Rough figures, taken from calculations and perturbed at random.

The predicted conduction-band offset (film minus the substrate) for orthorhombic CoAsS(120) with a zircon-type TaBO4(100) overlayer, using approximate r²SCAN+rVV10 with HSE06 band edges, is 0.74 eV.
This section concerns trigonal SrZn2As2(0001) with a rhombohedral Al2O3(0001) overlayer, whose conduction-band offset (film minus the substrate) in approximate r²SCAN+rVV10 with HSE06 band edges is 4.0 eV.
The short answer is that the approximate r²SCAN+rVV10 with HSE06 band edges conduction-band offset (film minus the substrate) for R3m BaTiO3(11-20) on Pca21 HfO2(110) is about -1.6 eV.
Property: conduction-band offset (film minus the substrate); system: orthorhombic CaSnO3(001) with a tetragonal SnO2(100) overlayer; approximate r²SCAN+rVV10 with HSE06 band edges value: -0.9 eV.
The table lists the approximate r²SCAN+rVV10 with HSE06 band edges conduction-band offset (film minus the substrate) for orthorhombic Sr2In2O5(100) with a tetragonal ZnSiAs2(101) overlayer as about 0.04 eV.
Turning to cubic AgSbF6(110) with a rhombohedral AlF3(10-14) overlayer, the approximate r²SCAN+rVV10 with HSE06 band edges conduction-band offset (film minus the substrate) amounts to 4.33 eV.
